Estimated by a model fitted to DFT

Crystal & Space group & System & Functional & Remark & Result \\
\hline
4H-silicon carbide & No. 186 & complex of In on the C site and interstitial Cl & ML-HSE06 & shallow levels aren't counted & transition level ε(0/+1) measured from the VBM 1.19 eV \\
θ-aluminum oxide & No. 12 & complex of Be on the Al site and P on the Al site & surrogate HSE06 & shallow levels aren't counted & transition level ε(+1/+2) measured from the VBM 0.07 eV \\
o-hafnia & No. 29 & complex of Mg on the Hf site and Ni on the Hf site & estimated HSE06 & shallow levels aren't counted & transition level ε(-1/0) measured from the VBM 1.57 eV \\
diamond cubic silicon & - & complex of interstitial Be and interstitial Cr & estimated HSE06 & shallow levels aren't counted & transition level ε(+1/+2) measured from the VBM 0.01 eV \\
anatase TiO2 & I41/amd & Lu on Ti's site next to interstitial Li & ML-HSE06 & shallow levels aren't counted & transition level ε(0/+1) measured from the VBM 0.87 eV \\
wurtzite AlN & P63mc & Sc on Al's site next to interstitial Co & estimated HSE06 & shallow levels aren't counted & transition level ε(-1/0) measured from the VBM 5.1 eV \\
hexagonal gallium nitride & - & complex of C on the Ga site and Hf on the Ga site & estimated HSE06 & shallow levels aren't counted & transition level ε(+1/+2) measured from the VBM 2.68 eV \\
HZO & No. 7 & complex of a vacancy on the Zr sublattice and interstitial Cu, ordered arrangement of the alloy atoms & surrogate HSE06 & shallow levels aren't counted & transition level ε(-1/+1) measured from the VBM 1.41 eV \\